A fitted model's guesses for materials that may not exist (not first-principles results):

ML-r²SCAN with spin–orbit coupling gives K2Mg(SeO3)2 (space group R-3m) a k-linear conduction-band spin-splitting coefficient of 0.0000 eV Å.
ML-r²SCAN+rVV10 predicts that Ba4SbPO (space group Cmcm) has a universal elastic anisotropy index of 0.188.
ML-r²SCAN+rVV10 and r²SCAN predicts that AgMgS3Sc (space group Cm, monoclinic) has a magnitude of the hydrostatic piezoelectric coefficient d_h of 1.63 pC/N.
ML-r²SCAN+rVV10 gives C12H11FeFO5S (space group P-1, triclinic) a volumetric mass density of 1.78 g/cm³.
ML-DFT-r2SCAN predicts that Sc2Ni3Cu (space group R-3m) has a CIELAB lightness L* of 82.8.
ML-r²SCAN+rVV10 and r²SCAN predicts that ordered Ga0.5Al0.5Sb (space group R3m, rhombohedral) has a single-crystal elastic constant C33 of 119 GPa.
ML-DFT-r2SCAN gives Bi2O11Te4 (space group C2/m, monoclinic) an estimated direct band gap deformation potential ∂E_g,dir/∂ln V of 0.43 eV.
ML-DFT-r2SCAN gives HfPt5 (space group C2/m, monoclinic) a 550 nm reflectance of 57.7 %.
ML-DFT-r2SCAN gives Ga3Ti3W2 (space group C2/m, monoclinic) a single-crystal elastic constant C44 of 100.0 GPa.
ML-r²SCAN and r²SCAN+rVV10 gives HoLiS2 (space group R-3m, rhombohedral) a sub-bandgap reflectance of 0.157.
ML-DFT-r2SCAN gives InRu5Ti2 (space group Pbam, orthorhombic) a solar absorptance of an opaque sample of 36.9 %.
ML-DFT-r2SCAN gives HfRu4Sn3 (space group I4/mmm, tetragonal) a lowest plasma frequency ω_p of 2.10 eV.